Surrogate-model predictions

Compound & Theory & Remark & Work of separation [J m⁻²] \\
\hline
Im-3m W(100) on Fm-3m Cs2PbCl6(100) & ML-estimated r2SCAN+rVV10 & this method failed a lab check: work of separation & 0.73 \\
body-centered cubic K (100)/orthorhombic GdAlO₃ (001) interface & ML-estimated r2SCAN+rVV10 & this method failed a lab check: work of separation & 0.56 \\
cubic PbS (110)/cubic GaAs (110) interface & ML-estimated r2SCAN+rVV10 & - & 0.9 \\
orthorhombic NiSi (001)/rhombohedral Sr₂NI (101̄1) interface & ML-estimated r2SCAN+rVV10 & this method failed a lab check: work of separation & 1.57 \\